Values estimated by a neural network:

Compound, Space group, Theory, Refractive index at a wavelength of 589 nm
PbCaCr2O8, P-3m1, ML-r²SCAN shifted to the HSE06 gap, 2.19
SnSm₂Cs₂Ge₂S₉, P2₁2₁2₁, ML-r²SCAN+rVV10 shifted to the HSE06 gap, 2.43
C₁₄H₁₄ClN₃O₂, P2₁, ML-r²SCAN+rVV10 shifted to the HSE06 gap, 1.83
Ni₂Lu₃NdO₁₀, P2₁, ML-r²SCAN+U shifted to the HSE06 gap, 3.20
Sn₈PdSr₁₅O₃₂, Pm, ML-r²SCAN shifted to the HSE06 gap, 1.96
barium monoxide, Cmcm, ML-r²SCAN shifted to the HSE06 gap, 2.01
LaCaNaH₆, P3, ML-r²SCAN shifted to the HSE06 gap, 2.05
CdMnP₂O₈, C2/m, ML-r²SCAN+U shifted to the HSE06 gap, 2.04